A fitted model's guesses for real and hypothetical materials (not simulated directly).

BaSb2S4 (#12), carriers: electrons by ML-HSE06 with spin-orbit coupling where it matters => electron effective mass 0.54 mₑ
Ag2NiIrS4 (C2) by ML-r2SCAN => formation enthalpy -0.30 eV atom⁻¹
VS2/ML PdSe2 contact by ML-r2SCAN+rVV10 with HSE06 band edges (remark: this method failed a lab check) => Schottky barrier to the conduction band 1.64 eV
non-crystalline Ge–P–Se (20 at.% Ge, 3 at.% P and 77 at.% Se) by ML-r2SCAN with HSE06's shift (remark: a learned potential made the glass; this method failed a lab check) => estimated Tauc optical gap 1.72 eV
Zr2CuPt3 (P4/nnc) by ML-r2SCAN => intrinsic resistivity at 300 K 14.4 μΩ cm
Zr(0001) on TiO2(101) (anatase structure) by ML-r2SCAN+rVV10 with HSE06 band edges => Schottky barrier to the conduction band 0.04 eV
Zn2Zr3O8 (#12), interstitial zirconium (Zr_i) by ML-DD-RSH-CAM (remark: further charges may be stable) => donor level (+1/0) above Ev 5.75 eV
La0.5Y0.5Al0.75In0.25O3–KNbO3 heterointerface, coherently strained to (001)-oriented AgTaO3 by an ML model of a dielectric-dependent hybrid + spin-orbit coupling (remark: this method failed a lab check) => conduction-band offset (KNbO3 minus La0.5Y0.5Al0.75In0.25O3) -3.65 eV
ruthenium containing dissolved oxygen at 900 kelvin by ML-r2SCAN => ΔG_seg (bulk → GB) -1.40 eV
Mg4Pt2Cd (R-3m) by ML-r2SCAN => bare plasma frequency ωpl 5.51 eV
Zr26TiO54 (Fm-3m) by ML-r2SCAN => isotopically pure average lattice thermal conductivity at 300 K (r2SCAN, BTE) 4.7 W/m-K
GaAs1−xSbx (x = 0.5)–GaAs1−xSbx (x = 0.3125) heterointerface, coherently strained to (001)-oriented InP by ML-HSE06 + spin-orbit coupling (remark: this method failed a lab check) => conduction-band offset (GaAs0.6875Sb0.3125 minus GaAs0.5Sb0.5) -0.15 eV
Mg2AlZnSe4 (#164) by ML-HSE06 => estimated bandgap energy 1.10 eV
Ba3IrSn3 (#12) by ML-r2SCAN => B0 35.5 GPa
La2SnTe (#166), (0001) facet by ML-r2SCAN => WF 4.29 eV
Pt (111) on a ZrSi2 (001) (C49 type) substrate by ML-r2SCAN+rVV10 (remark: this method failed a lab check) => ideal work of separation 4.64 J/m2